Machine-learning estimates, not calculations

Within ML-predicted HSE06, Fe on Hf's site next to N on O's site in monoclinic HfO2 in P21/c is found to have a defect-pair binding energy for Fe_Hf(-1) + N_O(0) → Fe_Hf–N_O(-1) of 0.53 eV. Within surrogate HSE06, the Ge_B-Si_B pair in BN in F-43m is found to have an energy lowering upon pairing, Ge_B(-1) + Si_B(+1) → Ge_B–Si_B(0) of 1.24 eV. One Fe atom in an interstitial position and one Zr atom in place of a host Ga atom side by side in alpha-GaN was studied in ML-predicted HSE06, where its binding energy (positive if they attract) (Zr_Ga(+1) + Fe_i(0) → Zr_Ga–Fe_i(+1)) equals 0.3 eV. A vacancy left by a missing In atom directly beside Ta at a site normally held by In in zinc-blende InP in F-43m was studied in surrogate HSE06, where its pair binding energy (Ta_In(+2) + v_In(-2) → Ta_In–v_In(0)) equals 1.44 eV.